Estimates for ideal, clean interfaces

crystal & method & remark & work of separation W_sep [J m-2] \\
\hline
trigonal BeF2(10-11) with a cubic FeSi(110) overlayer & ML-predicted r2SCAN+rVV10 & - & 0.59 \\
rhombohedral Al2O3(0001) with a hexagonal PdTe(0001) overlayer & ML-predicted r2SCAN+rVV10 & this method failed a lab check: work of separation & 0.98 \\
Pt3Sn(111)/B-terminated aluminium diboride-type VB2(0001) stack & ML-predicted r2SCAN+rVV10 & this method has passed no lab check, and failed one on pairs that react & 2.86 \\
half-Heusler TaRuSb(110) with a CrB-type NiB(010) overlayer & ML-predicted r2SCAN+rVV10 & this method failed a lab check: work of separation & 2.83 \\
tetragonal LuVO4(110) with a β-WP2(021) overlayer & ML-predicted r2SCAN+rVV10 & this method failed a lab check: work of separation & 0.51 \\
orthorhombic Sr2SnS4(100) with a tetragonal GeO2(100) overlayer & ML-predicted r2SCAN+rVV10 & - & 0.32 \\
β-ThCl4(001) with a cubic ScAl3(100) overlayer & ML-predicted r2SCAN+rVV10 & this method failed a lab check: work of separation & 0.63 \\
Fm-3m Rh(111) on Fm-3m MgS(100) & ML-predicted r2SCAN+rVV10 & this method failed a lab check: work of separation & 1.55 \\
P42/mnm RuO2(100) on F-43m BeSe(110) & ML-predicted r2SCAN+rVV10 & this method failed a lab check: work of separation & 1.24 \\
Im-3m Nb(111) on F-43m CdTe(111)B & ML-predicted r2SCAN+rVV10 & this method failed a lab check: work of separation & 2.44 \\
cubic NaCl(100) with a cubic Cu3NbS4(110) overlayer & ML-predicted r2SCAN+rVV10 & - & 0.4 \\
orthorhombic InGaN2(100) [wurtzite (11-20)] with an orthorhombic Rb2PtS2(011) overlayer & ML-predicted r2SCAN+rVV10 & - & 0.62 \\